Estimates, from a fitted model

Table. ML-estimated Young modulus [GPa].
Ca0.1CrO3Y0.9: 261
In4BaTe7: 34.8
B6N: 489
ZrPd2: 110
Hf0.3Nb0.7B2: 547
Ti3Si0.05Ge0.95C2: 321
Hf0.013Ti0.637Ta0.11V0.24C (Fm-3m, #225): 466
Ti0.98In0.02: 120
Na2Ga4Si6O19: 129
In2O6W: 207
C2/m Dy2Yb2B2Ti6O21: 223
ScP4: 120
Fe2N0.5407O0.1802C0.159: 190
TiZrMoC3: 442
Nb0.95Ti0.05: 88
Cs0.8Rb0.2Ba2N15: 29.2
BiSbYO4Cl0.99Br0.01: 96
BaZr0.85Si0.15N2: 120
F-43m ZnTiMn2P2: 190
Pt5Si3: 187
Au9Al4: 102
Ni2C (P-31m, #162): 192
BrK2O2Yb: 61
Y2Ta: 76